Estimates, from a fitted model

# ML-estimated Young's modulus [gigapascals]; ML-estimated formation enthalpy [eV/atom]; ML-estimated Hill shear modulus [GPa]
Ni0.95Cu0.05: 210 -0.01 81
Hf0.83Mo0.17C: 450 -0.92 191
Ti0.4Nb0.6C [Fm-3m]: 510 -0.86 213
Ti2.85Ru0.15Al1.1C1.8: 290 -0.81 123
Er2Nd2Yb2Si6O21: 180 -3.53 64
MoFe2CrYbC4: 240 -0.19 95
Ta0.84Mn2.16: 240 -0.14 103
Sc0.28Er1.72Ge2O7: 170 -2.93 63
Ta2.9Ti5.1O0.02: 76 -0.03 28.5
MgNb2C: 220 -0.44 87
Ti3AgC2 [P63/mmc]: 210 -0.72 85
Al8Cr4Ce: 170 -0.27 71
Ag3Sn2: 59 -0.02 19.8
Cu2AlTe: 70 -0.22 26.6
F: 9 -0.22 3.52
Zr2MoZnO2: 230 -1.83 92